Neural-network predictions for materials that may not exist (not simulated directly):

[an ML model of the study of a defect (r2SCAN+rVV10, against HSE06's band edges, with one trapped carrier's self-interaction removed)] rhombohedral ordered ZnTe0.5Se0.5 [R3m, rhombohedral], Sb-for-Te substitution (remark: further charges may be stable): E_f(defect) at EF = (EV + EC)/2 for the most favorable chemical potentials = 0.48 eV
[ML-r2SCAN+rVV10 with HSE06 band edges] HfSe2 [R-3m], Ta on Hf's site, in the growth that favours it most (remark: further charges may be stable): ΔHf (EF = E_VBM + Eg/2) = 0.40 eV
[ML-r2SCAN with HSE06 band edges] cubic O2Ti [Fm-3m, cubic], O self-interstitial, growth conditions giving the lowest defect formation energy (remark: further charges may be stable): ΔHf (EF = E_VBM + Eg/2) = 2.98 eV
[ML-r2SCAN with HSE06 band edges] orthorhombic B3Ca4KO9 [Ama2, orthorhombic], Si-for-B substitution, growth conditions giving the lowest defect formation energy (remark: further charges may be stable): ΔHf (EF = E_VBM + Eg/2) = 0.93 eV
[ML-r2SCAN with HSE06 band edges] tetragonal AgAl3As2Te2 [P-4m2, tetragonal], Ru-for-Ag substitution, growth conditions giving the lowest defect formation energy (remark: further charges may be stable): ΔHf (EF = E_VBM + Eg/2) = 2.16 eV
[ML-r2SCAN+rVV10 with HSE06 band edges] triclinic CsSe3Sn [P-1, triclinic], H at an interstitial site, growth conditions giving the lowest defect formation energy (remark: further charges may be stable): ΔHf (EF = E_VBM + Eg/2) = 1.02 eV
[ML-r2SCAN+rVV10 with HSE06 band edges] orthorhombic CCsNS [Pnma, orthorhombic], H at an interstitial site, growth conditions giving the lowest defect formation energy (remark: further charges may be stable): ΔHf (EF = E_VBM + Eg/2) = 2.09 eV
[ML-r2SCAN+rVV10 with HSE06 band edges] MgCdTe2 [Pmc21], Li on Mg's site, in the growth that favours it most (remark: further charges may be stable): ΔHf (EF = E_VBM + Eg/2) = 0.16 eV
[ML-r2SCAN with HSE06 band edges] triclinic Ba7O19PbSc4Sn2 [P1, triclinic], Ba-on-Pb antisite defect, growth conditions giving the lowest defect formation energy (remark: further charges may be stable): ΔHf (EF = E_VBM + Eg/2) = 2.86 eV
[ML-r2SCAN with HSE06 band edges] CaSc2TiO6 [R3], Al on Ti's site, in the growth that favours it most (remark: further charges may be stable): ΔHf (EF = E_VBM + Eg/2) = 0.19 eV
[ML-r2SCAN with HSE06 band edges] tetragonal HfO4Si [I41/amd, tetragonal], Sb-for-Si substitution, growth conditions giving the lowest defect formation energy (remark: further charges may be stable): ΔHf (EF = E_VBM + Eg/2) = 2.48 eV
[ML-r2SCAN+rVV10 with HSE06 band edges] orthorhombic ordered As2Se1.5S1.5 [Pmc21, orthorhombic], vacancy on the S sublattice, growth conditions giving the lowest defect formation energy (remark: further charges may be stable): ΔHf (EF = E_VBM + Eg/2) = 0.64 eV
[an ML model of the study of a defect (r2SCAN, against HSE06's band edges)] orthorhombic CuNaSe4Y2 [Cmcm, orthorhombic], Sb-for-Cu substitution (remark: further charges may be stable): E_f(defect) at EF = (EV + EC)/2 for the most favorable chemical potentials = 1.90 eV
[ML-r2SCAN with HSE06 band edges] orthorhombic Ag2AsNa4P [Amm2, orthorhombic], P-on-Na antisite defect, growth conditions giving the lowest defect formation energy (remark: further charges may be stable): ΔHf (EF = E_VBM + Eg/2) = 2.02 eV
[ML-r2SCAN with HSE06 band edges] fluorite CaF2, Tb-for-Ca substitution, growth conditions giving the lowest defect formation energy (remark: further charges may be stable): ΔHf (EF = E_VBM + Eg/2) = -2.45 eV
[ML-r2SCAN with HSE06 band edges] ReO3-type F3Sc, H at an interstitial site, growth conditions giving the lowest defect formation energy (remark: further charges may be stable): ΔHf (EF = E_VBM + Eg/2) = 1.01 eV